# Surrogate-model predictions (not calculations)

With ML-HSE06 hybrid DFT, we obtain for Sr2TiIrO6 [C2/m, monoclinic] a predicted band-gap energy of 0.14 eV.
With ML-r2SCAN meta-GGA, we obtain for the (111) face of Bi3Ge5BTeO18 [P1, triclinic] an IP of 6.49 eV.
With ML-r2SCAN meta-GGA, we obtain for Y8Bi4C3Cl6O3 [P2/m, monoclinic] a bulk modulus B0 of 35.1 GPa.
With ML-r2SCAN with HSE06 band edges, we obtain for the strontium self-interstitial (Sr_i) in Sr2SF2 [I4/mmm, tetragonal] (in the growth that favours it most) (remark: further charges may be stable) a defect formation enthalpy with the Fermi energy at midgap of 3.74 eV.